# Properties predicted by machine learning

| Compound | Symmetry | Theory | Elastic constant C$_{66}$ [GPa] |
|---|---|---|---|
| CaYSe2 | P4/mmm | ML-DFT-r2SCAN | 65.9 |
| tetragonal BeGeSb$_2$ | I$\bar{4}$2d, No. 122 | ML-r2SCAN+rVV10 and r2SCAN | 51.1 |
| monoclinic Si$_6$C$_2$O$_2$F | C2/m, No. 12 | ML-DFT-r2SCAN | 74.7 |
| tetragonal In$_4$RhPt$_3$La$_2$ | P$\bar{4}$m2, No. 115 | ML-DFT-r2SCAN | 19.8 |
| orthorhombic Pd$_8$In$_2$Mg$_{12}$Hf$_7$ | Amm2, No. 38 | ML-DFT-r2SCAN | 52.4 |
| orthorhombic Al$_2$CoZr$_2$B$_2$ | Cmmm, No. 65 | ML-DFT-r2SCAN | 141.5 |
| monoclinic Sc$_2$SiO$_5$ | C2/c, No. 15 | ML-DFT-r2SCAN | 67.4 |
| monoclinic C$_6$Li$_{18}$I$_4$P$_2$Pb | P2$_1$/c, No. 14 | ML-r2SCAN+rVV10 | 17.9 |
| Sr4In2Ga8Cu3Ir3 | P-4m2 | ML-DFT-r2SCAN | 26.8 |
| monoclinic Ti$_6$Ge$_2$Te$_3$Se | C2/m, No. 12 | ML-r2SCAN+rVV10 | 57.5 |
| orthorhombic Ga$_4$PtPdLa$_2$ | Amm2, No. 38 | ML-DFT-r2SCAN | 62.8 |
| tetragonal InZnV$_4$Zr | I4mm, No. 107 | ML-DFT-r2SCAN | 67.0 |
| tetragonal Cu$_2$Co$_{12}$Ti$_{10}$Sb$_9$N | I4mm, No. 107 | ML-DFT-r2SCAN | 85.0 |
| YMn3Nb4O12 | C2 | ML-r2SCAN+U | 67.8 |
| orthorhombic Dy$_2$CaB$_3$ | Cmcm, No. 63 | ML-r2SCAN+rVV10 | 41.3 |
| Sr9Ca3Cr2Ag6Pt3 | P1 | ML-DFT-r2SCAN | 18.1 |
| TiCuGe4W6 | I4/mmm | ML-DFT-r2SCAN | 138.8 |
| orthorhombic Al$_4$Na$_2$Se$_3$S$_3$ | Fdd2, No. 43 | ML-DFT-r2SCAN | 16.3 |
| tetragonal Pt$_9$Hf$_2$La | P4/mmm, No. 123 | ML-DFT-r2SCAN | 108.9 |
| Sr2MnGa3Ge4 | Amm2 | ML-DFT-r2SCAN | 30.7 |
| tetragonal Sn$_2$MgLa$_2$ | P4/mbm, No. 127 | ML-DFT-r2SCAN | 46.3 |
| monoclinic CaSc$_3$As$_3$Pt$_3$Se$_{13}$ | Pm, No. 6 | ML-r2SCAN+rVV10 | 24.6 |
| Yb3Al2InRh9 | P4/mmm | ML-DFT-r2SCAN | 72.5 |
| tetragonal Zn$_3$Ni | I4/mmm, No. 139 | ML-DFT-r2SCAN | 84.9 |
| tetragonal IrSc$_5$Ca$_4$ | I4/mmm, No. 139 | ML-DFT-r2SCAN | 23.0 |
| monoclinic Au$_3$GaZnCu | Cm, No. 8 | ML-DFT-r2SCAN | 30.3 |
| Zn2SrSiTe4 | I222 | ML-r2SCAN+rVV10 | 17.4 |
| orthorhombic Bi$_{25}$Co$_5$Sc$_4$Ca$_6$ | Imm2, No. 44 | ML-r2SCAN+rVV10 | 28.6 |
| orthorhombic Ag$_4$Ca$_3$Si$_4$ | Immm, No. 71 | ML-DFT-r2SCAN | 35.5 |
| monoclinic W$_3$Sb | Cm, No. 8 | ML-DFT-r2SCAN | 86.3 |
| triclinic Zn$_3$SiAgW$_2$O$_{12}$ | P$\bar{1}$, No. 2 | ML-DFT-r2SCAN | 50.8 |
| orthorhombic RuSn$_3$FeMgSr$_2$ | Pmm2, No. 25 | ML-DFT-r2SCAN | 33.3 |